Properties predicted by machine learning for materials that may not exist (not simulated directly)

[ML-r²SCAN] CaLa2Ga4PtRh2 (P4/nmm): compression modulus = 82 GPa
[ML-HSE] glassy gallium-arsenic-tellurium-selenium (8 at.% Ga, 28 at.% As, 26 at.% Te and 38 at.% Se) (remark: a learned potential made the glass): estimated gap without tail states = 1.69 eV
[ML-r²SCAN] La3O4 (Pnma) (remark: without LO-TO splitting): maximum zone-center phonon frequency (no LO-TO splitting) = 486 cm⁻¹
[ML-r²SCAN] CrCo2Ga/Cd2SeTe(001) Schottky contact: interfacial energy σ = 1.35 J m-2
[ML-r²SCAN] HfTi2N (Cmmm), Ti and Hf on each other's sites, charge: 0: formation energy of a close antisite pair = 0.65 eV
[ML-r²SCAN] Ag (Im-3m), dilute Ga solute: solution energy relative to the elemental solute = -0.04 eV
[ML-HSE06 with spin-orbit coupling where it matters, over all directions] H14Pb3C13N6O7 (P-1), carriers: both: electron effective mass m* = 3.3 mₑ
[ML-r²SCAN] Ba(SCN)2 (C2/c), neutral N monovacancy, nitrogen-rich environment: defect formation energy = 2.92 eV
[ML-r2SCAN+rVV10 with HSE06 band edges] Co(0001) on ZnAl2O4(001) (spinel structure): electron barrier height = 2.65 eV
[ML-GGA-PBEsol] (01-14)-oriented PdPt4Au2 surface (P3m1): surface energy σ = 1.60 J m-2
[ML-r²SCAN] Re (Fm-3m), dilute limit of Si doping: solution energy relative to the elemental solute = -0.02 eV
[ML-r²SCAN] AlCrGaCoF12 (Cm): compression modulus = 64 GPa
[ML-r2SCAN, from the Fermi surface] Zn3FeCo2Ni6 (R-3m): mean plasma frequency = 5.47 eV
[ML-HSE] AlCr3RhO12 (R-3): electronic dielectric constant = 4.46
[ML-r2SCAN with HSE06 band edges] CaBi2 on ZnO(0001) (remark: this method failed a lab check): electron barrier height = -0.41 eV
[ML-r²SCAN] Ba5Ag2AuO (Cmme): G-modulus = 10.0 GPa
[ML-r²SCAN] ordered Zr2Al0.5Ga0.5PPt2 (Fddd): free-carrier plasma frequency = 2.41 eV
[an ML model of a dielectric-dependent hybrid + SOC] Sr0.5Pb0.5SnO3/Sr0.5Pb0.5ZrO3 on Sr0.5Pb0.5Zr0.5Sn0.5O3(001) (remark: this method failed a lab check): conduction band offset Ec(Sr0.5Pb0.5ZrO3) − Ec(Sr0.5Pb0.5SnO3) = 1.53 eV
[ML-r²SCAN] LaCu18Sc17O36 (P-3m1): static εr = 13.4
[ML-HSE] YVGe (P4/nmm): estimated bandgap energy = 0.00 eV
[ML-r2SCAN+rVV10] amorphous Si51Al37B12 oxide (remark: a learned potential made the glass): Young's modulus E = 74 GPa
[ML-HSE] glassy gallium-arsenic (45 at.% Ga and 55 at.% As) (remark: a learned potential made the glass): estimated gap without tail states = 2.00 eV
[ML-r²SCAN] (011)-oriented SrCu3O3 surface (P1): surface energy σ = 0.77 J m-2
[ML-r²SCAN] HfMoAs2Se2 (Imm2): free-carrier plasma frequency = 2.39 eV